Surrogate-model predictions

Task: estimate the surrogate r2SCAN+rVV10 result for a RuSb₂(010)/Ba₅Nb₄O₁₅(0001) junction.
Answer: ideal work of separation (W_sep) 0.39 J m⁻²

Task: estimate the surrogate r2SCAN+rVV10 result for a Ca(111)/HfSi(210) junction.
Answer: ideal work of separation (W_sep) 1.65 J m⁻²

Task: estimate the surrogate r2SCAN+rVV10 result for a Sr₂B₂O₅(001)/CeO₂(110) junction.
Answer: ideal work of separation (W_sep) 1.92 J m⁻²

Q: What does surrogate r2SCAN+rVV10 give for an Er(0001)/SrMg₂N₂(101̄1) junction (remark: this method failed a lab check: work of separation)?
A: The ideal work of separation (W_sep) is 1.54 J m⁻².

Q: What does surrogate r2SCAN+rVV10 give for a Na(110)/Hf₂Ge(112) junction?
A: The ideal work of separation (W_sep) is 1.2 J m⁻².

Q: What does surrogate r2SCAN+rVV10 give for a Cu₃Sn(100)/HfSe₂(0001) junction (remark: this method failed a lab check: work of separation)?
A: The ideal work of separation (W_sep) is 0.47 J m⁻².

Q: What does surrogate r2SCAN+rVV10 give for Sn(100) on HfO2(111) (baddeleyite structure) (remark: this method failed a lab check: a work of adhesion's change between two substrates)?
A: The separation work is 0.48 J m⁻².

Task: estimate the surrogate r2SCAN+rVV10 result for Im-3m V(110) on R-3m KErS2(10-14) (remark: this method failed a lab check: work of separation).
Answer: ideal work of separation (W_sep) 1.57 J m⁻²